Estimated by a model fitted to DFT

{"formula": "Bi2Ru2O7(111)/Pd(111) junction", "xc": "estimated r2SCAN+rVV10", "work of separation W_sep [J m⁻²]": 2.1}
{"formula": "Y3TaO7(110)/MgSiN2(100) junction", "xc": "estimated r2SCAN+rVV10", "work of separation W_sep [J m⁻²]": 1.8}
{"formula": "P63/mmc Zr(10-11) on P4/nmm LaSF(001)", "xc": "estimated r2SCAN+rVV10", "remark": "this method failed a lab check: work of separation", "work of separation W_sep [J m⁻²]": 2.1}
{"formula": "CoGa(110)/tetragonal BaTiO3(110) junction", "xc": "estimated r2SCAN+rVV10", "remark": "this method failed a lab check: work of separation", "work of separation W_sep [J m⁻²]": 1.1}
{"formula": "Cmmm Ta5B6(010) on C2/m TaTe2(20-1)", "xc": "estimated r2SCAN+rVV10", "work of separation W_sep [J m⁻²]": 1.1}
{"formula": "MnPt(101)/Sn(101) junction", "xc": "estimated r2SCAN+rVV10", "work of separation W_sep [J m⁻²]": 2.1}
{"formula": "LaSn3(100)/ThN(110) junction", "xc": "estimated r2SCAN+rVV10", "work of separation W_sep [J m⁻²]": 1.8}
{"formula": "TaN-terminated TaN(0001) (ε-TaN structure) covered by Rh(001)", "xc": "estimated r2SCAN+rVV10", "remark": "this method has passed no lab check, and failed one on pairs that react", "work of separation W_sep [J m⁻²]": 3.3}